Estimates for ideal, clean interfaces

## Pa-3 MgSe2(100) on Pa-3 ZnSe2(100)
surrogate r²SCAN+rVV10 results
interfacial work of separation: 0.66 J m⁻²